# Approximate values from a learned model

an ML model of a dielectric-dependent hybrid + spin-orbit coupling gives β-Al1.5In0.5O3/β-Al0.75Ga1.25O3 on β-In0.25Ga1.75O3(−201) (remark: this method failed a lab check) an electron barrier from the first layer into the second of -0.5 eV.
an ML model of a dielectric-dependent hybrid + spin-orbit coupling predicts that a KNbO₃/Ca₀.₅Pb₀.₅Zr₀.₅Sn₀.₅O₃ heterostructure, (001) orientation, at the in-plane lattice constant of NaTa₀.₂₅Nb₀.₇₅O₃ (remark: this method failed a lab check) has an electron barrier from the first layer into the second of 2.5 eV.
an ML model of a dielectric-dependent hybrid + spin-orbit coupling predicts that SrHfO3/SrSnO3 on PbHf0.75Sn0.25O3(001) (remark: this method failed a lab check) has an electron barrier from the first layer into the second of -2.5 eV.
an ML model of a dielectric-dependent hybrid + spin-orbit coupling predicts that a β-Al₀.₇₅In₀.₅Ga₀.₇₅O₃/β-Al₁.₂₅In₀.₂₅Ga₀.₅O₃ heterostructure, (001) orientation, at the in-plane lattice constant of β-Al₀.₇₅Ga₁.₂₅O₃ (remark: this method failed a lab check) has an electron barrier from the first layer into the second of 0.7 eV.
an ML model of a dielectric-dependent hybrid + spin-orbit coupling predicts that a Pb₀.₅Ca₀.₅HfO₃/CaHfO₃ heterostructure, (001) orientation, at the in-plane lattice constant of BaHf₀.₇₅Ti₀.₂₅O₃ (remark: this method failed a lab check) has an electron barrier from the first layer into the second of 0.8 eV.
an ML model of a dielectric-dependent hybrid + spin-orbit coupling predicts that β-Al0.75Ga1.25O3/β-AlIn0.5Ga0.5O3 on β-Al0.5Ga1.5O3(−201) (remark: this method failed a lab check) has an electron barrier from the first layer into the second of -0.4 eV.
an ML model of a dielectric-dependent hybrid + spin-orbit coupling predicts that a Ba₀.₅Sr₀.₅Zr₀.₂₅Sn₀.₇₅O₃/KSbO₃ heterostructure, (001) orientation, at the in-plane lattice constant of KTaO₃ (remark: this method failed a lab check) has an electron barrier from the first layer into the second of -3.8 eV.
an ML model of a dielectric-dependent hybrid + spin-orbit coupling predicts that a LaLu₀.₂₅Ga₀.₇₅O₃/Ag₀.₅K₀.₅TaO₃ heterostructure, (001) orientation, at the in-plane lattice constant of LaAl₀.₅Ga₀.₅O₃ (remark: this method failed a lab check) has an electron barrier from the first layer into the second of -2.6 eV.
an ML model of a dielectric-dependent hybrid + spin-orbit coupling gives β-Al1.25Ga0.75O3/β-Al0.25Y1.75O3 on β-Al1.25Ga0.75O3(−201) (remark: this method failed a lab check) an electron barrier from the first layer into the second of 0.7 eV.
an ML model of a dielectric-dependent hybrid + spin-orbit coupling predicts that a SrHfO₃/LaY₀.₅Al₀.₅O₃ heterostructure, (001) orientation, at the in-plane lattice constant of Ba₀.₅Ca₀.₅HfO₃ (remark: this method failed a lab check) has an electron barrier from the first layer into the second of 0.7 eV.
an ML model of a dielectric-dependent hybrid + spin-orbit coupling gives β-Al0.25In0.25Ga1.5O3/β-Al0.5Ga1.5O3 on β-Al0.75Ga1.25O3(001) (remark: this method failed a lab check) an electron barrier from the first layer into the second of 0.4 eV.
an ML model of a dielectric-dependent hybrid + spin-orbit coupling gives a BaSnO₃/PbTiO₃ heterostructure, (001) orientation, at the in-plane lattice constant of K₀.₅Na₀.₅TaO₃ (remark: this method failed a lab check) an electron barrier from the first layer into the second of 0.4 eV.
an ML model of a dielectric-dependent hybrid + spin-orbit coupling gives a β-In₀.₂₅Al₀.₇₅GaO₃/β-Ga₁.₅Al₀.₅O₃ heterostructure, (010) orientation, at the in-plane lattice constant of β-Ga₂O₃ (remark: this method failed a lab check) an electron barrier from the first layer into the second of 0.0 eV.
an ML model of a dielectric-dependent hybrid + spin-orbit coupling gives β-Al0.75In0.5Ga0.75O3/β-Ga2O3 on β-AlGaO3(010) (remark: this method failed a lab check) an electron barrier from the first layer into the second of 0.1 eV.
an ML model of a dielectric-dependent hybrid + spin-orbit coupling predicts that an Ag₀.₅Na₀.₅NbO₃/SrZrO₃ heterostructure, (001) orientation, at the in-plane lattice constant of KTaO₃ (remark: this method failed a lab check) has an electron barrier from the first layer into the second of 2.3 eV.
an ML model of a dielectric-dependent hybrid + spin-orbit coupling gives a SrGe₀.₇₅Ti₀.₂₅O₃/CaZrO₃ heterostructure, (001) orientation, at the in-plane lattice constant of SrTiO₃ (remark: this method failed a lab check) an electron barrier from the first layer into the second of 1.7 eV.
an ML model of a dielectric-dependent hybrid + spin-orbit coupling gives a β-Ga₀.₅Al₁.₅O₃/β-Ga₁.₂₅Al₀.₇₅O₃ heterostructure, (001) orientation, at the in-plane lattice constant of β-Ga₂O₃ (remark: this method failed a lab check) an electron barrier from the first layer into the second of -0.6 eV.
an ML model of a dielectric-dependent hybrid + spin-orbit coupling predicts that an AgNbO₃/LaAlO₃ heterostructure, (001) orientation, at the in-plane lattice constant of SrTi₀.₇₅Ge₀.₂₅O₃ (remark: this method failed a lab check) has an electron barrier from the first layer into the second of 2.4 eV.
an ML model of a dielectric-dependent hybrid + spin-orbit coupling predicts that a β-Ga₂O₃/β-Al₀.₇₅In₀.₅Ga₀.₇₅O₃ heterostructure, (010) orientation, at the in-plane lattice constant of β-Al₁.₂₅Ga₀.₇₅O₃ (remark: this method failed a lab check) has an electron barrier from the first layer into the second of -0.1 eV.
an ML model of a dielectric-dependent hybrid + spin-orbit coupling gives a PbSnO₃/KNbO₃ heterostructure, (001) orientation, at the in-plane lattice constant of SrTiO₃ (remark: this method failed a lab check) an electron barrier from the first layer into the second of -0.8 eV.
an ML model of a dielectric-dependent hybrid + spin-orbit coupling gives Y0.5Bi0.5ScO3/Ca0.5Pb0.5SnO3 on CaTiO3(001) (remark: this method failed a lab check) an electron barrier from the first layer into the second of -0.9 eV.
an ML model of a dielectric-dependent hybrid + spin-orbit coupling predicts that a β-Al₁.₂₅In₀.₅Ga₀.₂₅O₃/β-Ga₂O₃ heterostructure, (001) orientation, at the in-plane lattice constant of β-Al₀.₅In₀.₅GaO₃ (remark: this method failed a lab check) has an electron barrier from the first layer into the second of -0.5 eV.
an ML model of a dielectric-dependent hybrid + spin-orbit coupling predicts that a β-In₀.₅Al₀.₅GaO₃/β-Al₁.₅In₀.₂₅Ga₀.₂₅O₃ heterostructure, (001) orientation, at the in-plane lattice constant of β-Al₀.₇₅Ga₁.₂₅O₃ (remark: this method failed a lab check) has an electron barrier from the first layer into the second of 1.0 eV.
an ML model of a dielectric-dependent hybrid + spin-orbit coupling gives a Bi₀.₅Y₀.₅ScO₃/SrHfO₃ heterostructure, (001) orientation, at the in-plane lattice constant of BaSnO₃ (remark: this method failed a lab check) an electron barrier from the first layer into the second of 1.1 eV.
an ML model of a dielectric-dependent hybrid + spin-orbit coupling predicts that a PbHfO₃/SrSn₀.₇₅Zr₀.₂₅O₃ heterostructure, (001) orientation, at the in-plane lattice constant of KTaO₃ (remark: this method failed a lab check) has an electron barrier from the first layer into the second of 1.1 eV.
an ML model of a dielectric-dependent hybrid + spin-orbit coupling predicts that Sr0.5Ca0.5HfO3/SrHf0.5Ti0.5O3 on SrTiO3(001) (remark: this method failed a lab check) has an electron barrier from the first layer into the second of -1.5 eV.
an ML model of a dielectric-dependent hybrid + spin-orbit coupling predicts that Ba0.5Pb0.5HfO3/Sr0.5Pb0.5Hf0.75Sn0.25O3 on PbSnO3(001) (remark: this method failed a lab check) has an electron barrier from the first layer into the second of 0.3 eV.
an ML model of a dielectric-dependent hybrid + spin-orbit coupling predicts that a PbHfO₃/PbTi₀.₇₅Hf₀.₂₅O₃ heterostructure, (001) orientation, at the in-plane lattice constant of SrTiO₃ (remark: this method failed a lab check) has an electron barrier from the first layer into the second of -0.5 eV.
an ML model of a dielectric-dependent hybrid + spin-orbit coupling gives β-In0.25Ga1.75O3/β-AlLu0.5Sc0.5O3 on β-Al0.75In0.25GaO3(−201) (remark: this method failed a lab check) an electron barrier from the first layer into the second of 2.0 eV.
an ML model of a dielectric-dependent hybrid + spin-orbit coupling gives a K₀.₅Na₀.₅Ta₀.₂₅Nb₀.₇₅O₃/Sr₀.₅Ba₀.₅TiO₃ heterostructure, (001) orientation, at the in-plane lattice constant of PbZr₀.₅Ti₀.₅O₃ (remark: this method failed a lab check) an electron barrier from the first layer into the second of 0.3 eV.
an ML model of a dielectric-dependent hybrid + spin-orbit coupling predicts that SrHf0.75Sn0.25O3/LaLu0.75Y0.25O3 on SrZr0.5Sn0.5O3(001) (remark: this method failed a lab check) has an electron barrier from the first layer into the second of 0.9 eV.
an ML model of a dielectric-dependent hybrid + spin-orbit coupling predicts that a KTaO₃/La₀.₅Y₀.₅Al₀.₅Lu₀.₅O₃ heterostructure, (001) orientation, at the in-plane lattice constant of SrZrO₃ (remark: this method failed a lab check) has an electron barrier from the first layer into the second of 3.0 eV.